Predictions of a model fitted to DFT (not first-principles results).

ML-r2SCAN+U run on Na₂CeNpCl₈ (sodium cerium neptunium chloride) (space group P-1, triclinic) finished: electron effective mass = 21 mₑ
ML-DFT-r2SCAN run on Zn₂P₂O₇ (space group C2/c, monoclinic) finished: electron effective mass = 0.4 mₑ
ML-r2SCAN+rVV10 run on Cs₂TiTe₃ (cesium titanium telluride) (space group Pmc2₁, orthorhombic) finished: electron effective mass = 2.6 mₑ
ML-DFT-r2SCAN run on NaBN4O8 (space group Cmcm) finished: electron effective mass = 9 mₑ